Task: estimate the ML-HSE06 with spin–orbit coupling result for the InAsP (P content 93.75%)/GaAsSb (Sb content 81.25%) interface on a (110) InP substrate (remark: this method failed a lab check).
Answer: valence band step from GaAs0.1875Sb0.8125 to InAs0.0625P0.9375 -1.1 eV

Task: estimate the ML-r2SCAN+rVV10 result for Fm-3m MgO(100) on P42/mnm MgH2(100) (remark: this method failed a lab check).
Answer: interface separation energy 0.7 J m-2